Mg23TlIn17Au3 (space group No. 8), (0 1 0) surface by ML-RPBE → adsorption energy of N by RPBE 0.0 eV
Cu15Al4Si (space group P4/mmm) by ML-DFT (r2SCAN) → plasma frequency 7.7 eV
Pnma LaAsTe(001) on R-3c CaCO3(10-14) by ML-r2SCAN+rVV10 (remark: this method failed a lab check) → work of separation 0.8 J/m²
amorphous Sb20Ge7S48Se25 by ML-DFT (r2SCAN) (remark: a learned potential made the glass) → static dielectric constant 13
non-crystalline S-Te-Si (9 at.% Te and 4 at.% Si, balance S) by ML-r2SCAN+rVV10 (remark: a learned potential made the glass) → formation energy 0.0 eV/atom
non-crystalline HfSiZrON (17.8 at.% Hf, 14.4 at.% Si, 5.7 at.% Zr, 35.5 at.% O and 26.7 at.% N) by ML-r2SCAN+rVV10 (remark: a learned potential made the glass) → Young's modulus 148 GPa
Hf4N3 (space group Cmmm) by ML-DFT (r2SCAN) (remark: without LO-TO splitting) → highest zone-center phonon frequency 588 cm⁻¹
monolayer PdS2 on Rh(111) by ML-r2SCAN+rVV10 → unrelaxed work of separation 2.1 J/m²
In solute in Ti at 600 K by ML-DFT (r2SCAN) → free energy of segregation to grain boundaries -0.2 eV
Ag8SF6 (space group No. 148) by ML-hybrid DFT (HSE06) → electronic permittivity 4.8
γ-dicalcium germanate, hydrogen interstitial, in the growth regime where the defect forms most readily by ML-r2SCAN with HSE06 band edges (remark: further charges may be stable) → formation energy with Fermi level in mid gap 0.6 eV
Ba2MnO3 (space group No. 29) by ML-hybrid DFT (HSE06) → estimated band gap 2.9 eV